ML-r²SCAN+U gives GaSiP₃O₁₁ (R-3c) a hole mass of 4.4 m_e. ML-r2SCAN meta-GGA gives Li3Hf2TiV3O15 (P21/c) a hole mass of 6.4 m_e. ML-r²SCAN+rVV10 gives C₁₅H₉Br₃N₂O₄Se (P-1) a hole mass of 6.3 m_e. ML-r2SCAN meta-GGA predicts that Ag₆CaF₈ (R-3) has a hole mass of 17.3 m_e. ML-r²SCAN+rVV10 gives Sb₂OTe₂ (C2/m) a hole mass of 0.48 m_e. ML-r²SCAN+rVV10 predicts that HgRb₂GeTe₄ (I-42m) has a hole mass of 0.78 m_e. ML-r²SCAN+rVV10 predicts that Cu₄GeS₂F₄ (P4/mnc) has a hole mass of 1.97 m_e. ML-r2SCAN meta-GGA predicts that C₁₀H₁₈O₄ (R-3) has a hole mass of 10.5 m_e. ML-r²SCAN+rVV10 gives CrSeBr (P3m1) a hole mass of 1.55 m_e. ML-r2SCAN meta-GGA predicts that MoAg₂Ca₂O₆ (C2/m) has a hole mass of 1.79 m_e. ML-r²SCAN+U predicts that Fe₅NiO₉ (I4/m) has a hole mass of 2.38 m_e. ML-r2SCAN meta-GGA predicts that MgZnBeO3 (C2/c) has a hole mass of 1.95 m_e. ML-r²SCAN+rVV10 gives C₆H₁₀N₄O₄ (P-1) a hole mass of 7.9 m_e. ML-r²SCAN+rVV10 predicts that ZrAsSe₂S₂ (P-1) has a hole mass of 1.37 m_e. ML-r²SCAN+U gives SrMn(BO3)2 (R-3) a hole mass of 3.8 m_e. ML-r2SCAN meta-GGA predicts that TiK₂Te₃O₁₂ (R3m) has a hole mass of 2.63 m_e. ML-r²SCAN+rVV10 predicts that Y₂OSe₂ (Ibam) has a hole mass of 0.55 m_e. ML-r2SCAN meta-GGA predicts that Rb3Al6O10Cl (R3m) has a hole mass of 7.2 m_e. ML-r²SCAN+rVV10 predicts that O41H35CoNP2 (P1) has a hole mass of 31.6 m_e. ML-r²SCAN+rVV10 gives AcTlSe₂ (R-3m) a hole mass of 0.37 m_e. ML-r2SCAN meta-GGA gives ScZnNa₂F₇ (Pnma) a hole mass of 3.7 m_e. ML-r2SCAN meta-GGA predicts that Mg5Sn5Te6Se9 (I-42m) has a hole mass of 1.04 m_e. ML-r²SCAN+rVV10, averaged at 300 K gives In₄GeO₈ (C2/m) a mean hole mass of 4.8 mₑ. ML-r2SCAN meta-GGA predicts that RbH2BrF8 (C2/m) has a hole mass of 11.7 m_e.